These calculated values have been blurred a little, so none is exact

Crystal  Space group  System  Method  Pairing energy (energy released on pairing) for Al_Hf (q = 0) + Zr_Hf (q = 0) ⇌ (Al_Hf–Zr_Hf) (q = 0) [eV]
o-hafnium oxide  Pca2₁  pair made of a Zr dopant on a Hf site and an Al dopant on a Hf site  approximate hybrid DFT (HSE06)  -0.18